Estimates, from a fitted model

For each compound: ML-estimated band-gap energy [eV]; ML-estimated enthalpy of formation from the elements [eV/atom]; ML-estimated mean atomic volume [Å³ per atom]; ML-estimated Young's modulus [gigapascals]; ML-estimated thermal conductivity k [W/(m K)]
Al10Ba8N12O41 is 3.7 -2.0 14.1 53 2.02
MoZnS4 [#88] is 2.1 -0.60 23 38 3.62
Sc2Te3MoO12 [#62] is 3.4 -2.1 13.7 80 1.36
Ru0.96Rh0.04S2 is 1.3 -0.69 14.6 310 16.9
ScW0.85S0.15O4 is 3.6 -2.9 12.3 140 3.66
Te0.94S0.06Se3 is 1.5 0.00 28 31 1.00
ordered Sr0.6Ba0.2Ca0.2Se is 3.4 -2.3 30 69 2.58
BaSrSiSe0.15S3.85 is 3.8 -1.9 26 49 0.89
Pb0.3Mn0.7S is 1.7 -0.8 21 70 1.33
LiScS2O6 [#62] is 5.9 -2.2 13.3 56 2.71
Rb0.7Li0.3I [#225] is 5.5 -1.6 42 15 0.80
Hf0.02Zr0.98S2 is 1.8 -1.8 23 63 7.3
InN4S4Cl3 is 3.0 0.03 22 16 1.59
TlSb0.98Fe0.02Te2 is 0.26 -0.22 33 45 0.79
Al5Tb3Se12 is 2.3 -1.5 25 65 1.30
CsO0.2F0.8 [#225] is 4.7 -2.5 28 22 0.61
Cs1.9K0.1TeI6 is 1.5 -0.9 44 16 0.450
Sb2Se0.5S2.5 [#62] is 1.5 -0.28 25 39 1.05
Al2As4Sr3 is 1.6 -1.1 27 73 1.90
GeS0.12Se1.88 is 2.3 -0.35 27 32 1.74
PICl6 is 2.7 -0.60 30 12 0.91
In2FeS3.79Se0.21 is 1.4 -0.69 22 60 2.07
Cs2ZrFeSe4 is 1.3 -1.3 33 29 0.77
Ga7TiH5Br5O [#2] is 2.3 -0.72 21 22 1.58
ZnMg7Si3SeO13 is 6.0 -3.0 11.9 160 4.15
Al0.34Ga0.66PO4 [#20] is 6.9 -2.6 13.6 54 3.31
Ga0.98Fe1.02O3 is 2.3 -2.0 10.3 230 9.7
Mg0.004Cd0.196In2.4Ag0.4Te4 is 0.71 -0.38 34 36 0.97
Cs9La3Sn3B2S18 is 2.8 -1.4 31 29 0.437
Cs3TiGdV4O15 is 2.7 -2.7 17.5 74 1.33
As3Sr5 is 0.79 -1.2 32 55 1.32
Sr0.75Ca0.25Fe12O19 is 2.0 -1.8 10.5 200 6.5